* Zn2AuAl (P63/mmc): ML-DFT-r2SCAN density 9.2 g/cm3
* BeSr$_4$Si$_3$B$_2$O$_{14}$ (No. 1): ML-DFT-r2SCAN density 3.93 g/cm3
* PaZn$_2$Rb$_3$Te$_6$ (No. 12): ML-r²SCAN+rVV10 density 5.24 g/cm3
* La$_8$SiCO$_4$ (No. 59): ML-r²SCAN+rVV10 density 6.53 g/cm3
* Cs2Pt(H2S2)(CN)4 (C2/c): ML-DFT-r2SCAN density 3.37 g/cm3
* NaSbGeS$_3$ (No. 156): ML-HSE06+D3 density 4.09 g/cm3
* Tl$_2$Pt$_4$Ti$_5$ (No. 65): ML-DFT-r2SCAN density 12.0 g/cm3
* Pt$_2$LaSi$_2$ (No. 123): ML-DFT-r2SCAN density 10.7 g/cm3